Estimated by a model fitted to DFT

SeZn, La(Zn)–Ti(Zn) complex by surrogate HSE => association energy for La(Zn)^{+} + Ti(Zn)^{+} → (La(Zn)–Ti(Zn))^{2+} (> 0 is attractive) -0.18 eV
α-Al2O3 (R-3c), In on Al's site next to Nb on Al's site by estimated HSE => association energy for In(Al)^{0} + Nb(Al)^{-} → (In(Al)–Nb(Al))^{-} (> 0 is attractive) 0.46 eV
O4SiZr (I41/amd), Hf(Si)–P(O) complex by estimated HSE => association energy for Fermi level at the valence band maximum (> 0 is attractive) 0.98 eV
c-In2O3, P(O)–Zn(In) complex by surrogate HSE => association energy for Fermi level at the host's own trapped hole's level (> 0 is attractive) 2.14 eV
beta-CSi, O(Si)–S(C) complex by ML-predicted HSE => association energy for Fermi level in the middle of the gap (> 0 is attractive) 1.72 eV
cubic Sc2O3 (Ia-3), As on Sc's site next to P on Sc's site by estimated HSE => association energy for As(Sc)^{2-} + P(Sc)^{2-} → (As(Sc)–P(Sc))^{4-} (> 0 is attractive) 0.91 eV
cubic BN, Nb(B)–Sn(B) complex by estimated HSE => association energy for neutral pair from neutral constituents (> 0 is attractive) 1.54 eV
monoclinic HfO2 (P21/c), P(Hf)–Y(Hf) complex by ML-estimated HSE => association energy for Fermi level in the middle of the gap (> 0 is attractive) 0.61 eV
low quartz (O2Si), V(Si)–Cu(i) complex by ML-estimated HSE => association energy for V(Si)^{0} + Cu(i)^{+} → (V(Si)–Cu(i))^{+} (> 0 is attractive) 2.71 eV
2H-MoS2 (P63/mmc), Cl on S's site next to F on S's site by ML-HSE => association energy for Fermi level at the valence band maximum (> 0 is attractive) -0.12 eV
β-Si3N4 (P63/m), Hf on Si's site next to a vacancy of Si by surrogate HSE => association energy for Hf(Si)^{0} + V(Si)^{4-} → (Hf(Si)–V(Si))^{4-} (> 0 is attractive) 1.41 eV
GaN, Cd(Ga)–Sr(Ga) complex by ML-estimated HSE => association energy for Cd(Ga)^{-} + Sr(Ga)^{0} → (Cd(Ga)–Sr(Ga))^{-} (> 0 is attractive) 0.28 eV